# A fitted model's guesses for possibly hypothetical materials

Pna2_1 beryllium silicon nitride (010)/R-3m Sr3As2O8 (01-12) heterojunction | ML-r2SCAN+rVV10 with HSE06 band edges | VBM of the film relative to the substrate 1.68 eV
Cmc2_1 disilicon dinitride oxide (110)/R3m Sb2TeSe2 (0001) heterojunction | ML-r2SCAN+rVV10 with HSE06 band edges | VBM of the film relative to the substrate -1.50 eV
R-3c CaCO3(21-34) on Pnma GdGaO3(001), fit 2 | ML-r2SCAN+rVV10 with HSE06 band edges (remark: 4f levels left out) | VBM of the film relative to the substrate -0.47 eV
Pnma calcium titanate (010)/Pnna GeAsSe (001) heterojunction | ML-r2SCAN+rVV10 with HSE06 band edges | VBM of the film relative to the substrate -0.61 eV
F-43m indium phosphide (110)/R-3m RbSmO2 (10-14) heterojunction | ML-r2SCAN+rVV10 with HSE06 band edges (remark: 4f levels left out) | VBM of the film relative to the substrate 1.22 eV
R-3c alumina (0001)/R-3m thallium(I) oxide (0001) heterojunction | ML-r2SCAN+rVV10 with HSE06 band edges | VBM of the film relative to the substrate -2.13 eV
F-43m gallium arsenide (111)B/Pmn2_1 copper selenophosphate (010) heterojunction | ML-r2SCAN+rVV10 with HSE06 band edges | VBM of the film relative to the substrate 0.43 eV
P-3m1 SrZn2P2 (0001)/Pnnm iron diarsenide (001) heterojunction | ML-r2SCAN+rVV10 with HSE06 band edges | VBM of the film relative to the substrate 0.06 eV
Fm-3m lithium chloride (100)/I4_1/amd scandium phosphate (110) heterojunction | ML-r2SCAN+rVV10 with HSE06 band edges | VBM of the film relative to the substrate 1.16 eV
R-3m CdCN2(01-12) on P-3m1 Nd2O2Se(01-11), fit 2 | ML-r2SCAN+rVV10 with HSE06 band edges (remark: 4f levels left out) | VBM of the film relative to the substrate -0.51 eV
P63mc InN(10-10) on I41/amd ZrSiO4(110) | ML-r2SCAN+rVV10 with HSE06 band edges | VBM of the film relative to the substrate 2.74 eV
P4/nmm NdOBr(001) on Pnma Bi2S3(100) | ML-r2SCAN+rVV10 with HSE06 band edges (remark: 4f levels left out) | VBM of the film relative to the substrate -1.52 eV